Approximate values: calculated results with some random noise added.

Question: For diffusion of Ir-site Ta via Ir vacancies in fcc Ir (No. 225), what is the Q (diffusion) in approximate DFT-r2SCAN? Answer: 3.6 eV.
The short answer is that the approximate DFT-r2SCAN Q (diffusion) for diffusion of W-site Nb via W vacancies in bcc W (No. 229) is about 5.60 eV.
The approximate DFT-r2SCAN functional places the Q (diffusion) for diffusion of Ag-site vanadium via Ag vacancies in fcc Ag (No. 225) at about 1.7 eV.
Next is diffusion of W-site Co via W vacancies in bcc W (No. 229), where approximate DFT-r2SCAN puts the Q (diffusion) at 5.6 eV.
Going by approximate DFT-r2SCAN, the Q (diffusion) for diffusion of Nb-site Re via Nb vacancies in bcc Nb (No. 229) should be 4.31 eV.
In this work, the Q (diffusion) for diffusion of Ru-site Zn via Ru vacancies in hcp Ru (No. 194) at the approximate DFT-r2SCAN level is 4.80 eV.
For reference, the approximate DFT-r2SCAN Q (diffusion) for diffusion of Nb-site Ru via Nb vacancies in bcc Nb (No. 229) is about 4.1 eV.
Estimated Q (diffusion) for diffusion of Pt-site Ni via Pt vacancies in fcc Pt (No. 225) (approximate DFT-r2SCAN): about 1.68 eV.
Property: Q (diffusion); system: diffusion of Ni-site Cu via Ni vacancies in fcc Ni (No. 225); approximate DFT-r2SCAN value: about 2.72 eV.
The entry for diffusion of Ru-site Ag via Ru vacancies in hcp Ru (No. 194) records the approximate DFT-r2SCAN Q (diffusion) as 4.9 eV.
The entry for diffusion of Ti-site Cu via Ti vacancies in hcp Ti (No. 194) records the approximate DFT-r2SCAN Q (diffusion) as about 3.40 eV.
At the approximate DFT-r2SCAN level, the Q (diffusion) for Pd migration by the vacancy mechanism in W (Im-3m, bcc, on W's site, paired with a vacancy of W) is about 5.0 eV.
With approximate DFT-r2SCAN, the Q (diffusion) for diffusion of Ag-site Ni via Ag vacancies in fcc Ag (No. 225) is 1.9 eV.
With the approximate DFT-r2SCAN functional, the Q (diffusion) for diffusion of Co-site Si via Co vacancies in hcp Co (No. 194) works out to 2.44 eV.
